# Neural-network predictions (not simulated directly)

At the ML-r2SCAN+rVV10 level, Ge<sub>28</sub>H<sub>40</sub>NiO<sub>2</sub>As<sub>2</sub> [P-1] shows a m<sub>e</sub>* of 1.86 m0.
According to ML-DD-RSH-CAM, a F vacancy in MgSnF<sub>6</sub> [R-3] (remark: further charges may be stable) has a (1-/0) charge transition level above the VBM of 9.31 eV.
According to ML-r2SCAN, Sr<sub>2</sub>GaTaO<sub>6</sub> [P4/mcc] has a direction-averaged coefficient of linear thermal expansion (CLTE) at 300 K of 9.0 ×10⁻⁶ K⁻¹.
At the ML-r2SCAN+D3 level, a-As<sub>55</sub>S<sub>45</sub> (remark: a learned potential made the glass) shows a predicted gap without tail states of 1.82 eV.